Surrogate-model predictions

| compound | space group | case | theory | binding energy (N_{O}••• + Sn_{Hf}× -> (N_{O}-Sn_{Hf})•••, isolated defects minus complex) [eV] |
|---|---|---|---|---|
| monoclinic HfO2 | P21/c | N on O's site next to Sn on Hf's site | ML-DFT-HSE06 | 0.59 |